Every entry in this file is a machine-learned estimate of what the listed functional would return, not a calculated or measured result. Some random noise has been added.

Density functional theory with ML-HSE06 puts the stepwise interstitial binding energy for a single Pt interstitial trapped by a dopant-vacancy complex of composition SV in germanium (remark: all defects neutral) at 3.5 eV.
For Be on a host lattice site paired with Pd on the Ge sublattice at nearest-neighbour distance in germanium, the pair stabilization energy (energy saved by combining two neutral defects into a neutral complex) expected from ML-HSE06 is 0.2 eV.
As for the nearest-neighbour pair of the C interstitial and a single Pt interstitial in SiGe, the pair stabilization energy (energy saved by combining two neutral defects into a neutral complex) with ML-HSE06 comes out at 1.3 eV.
ML-HSE06 predicts the pair binding energy for the nearest-neighbour pair of the Pd interstitial and an extra Cu atom between lattice sites in germanium (remark: all defects neutral) to be 0.68 eV.
Estimated pairing energy (isolated neutral defects minus neutral pair, positive if bound) for the Cr interstitial adjacent to the O_i defect in silicon (ML-HSE06): about 0.4 eV.
Property: total complex binding energy (summed formation energies of the neutral constituents minus that of the neutral cluster); system: a monovacancy with one Se and three Si substituted in its first shell in germanium; ML-HSE06 value: 1.9 eV.
For a complex of one vacancy and one In and two C on adjoining lattice sites in silicon, we find the ML-HSE06 cluster binding energy (isolated neutral vacancy and dopants minus the neutral cluster) to be about 2.93 eV.
The total binding energy (neutral cluster relative to all its separate neutral parts, positive if bound) for a cluster of one Si and two Zn substituted next to a vacancy in germanium, according to ML-HSE06, is 1.9 eV.
Applied to a vacant site bordered by one Se in substitutional positions in Si after capturing the N_i defect, ML-HSE06 gives the neutral-interstitial binding energy as 4.3 eV.
